Estimates from a network trained on simulations for real and hypothetical materials.

crystal & symmetry & theory & result \\
\hline
Bi2Sb2Te3S3 & R3m & ML-r2SCAN and r2SCAN+rVV10 & high-frequency dielectric constant 20 \\
YAlTeO6 & P-31c & ML-HSE & high-frequency dielectric constant 3.4 \\
cubic Zn₃CdTe₄ & P4̄3m & ML-r²SCAN & high-frequency dielectric constant 7.7 \\
Ti4O11H6 & C2 & ML-r²SCAN & high-frequency dielectric constant ε∞ (r2SCAN) 4.3 \\